{"compound": "WNbAu2Al2", "space_group": "Amm2", "method": "ML-r²SCAN", "enthalpy of formation [eV atom⁻¹]": -0.28}
{"compound": "Sr2Pt4AlSi3", "space_group": "P-4m2, No. 115", "system": "v_Sr^{×}, Sr-rich conditions", "method": "ML-r²SCAN", "E_form [eV]": 3.49}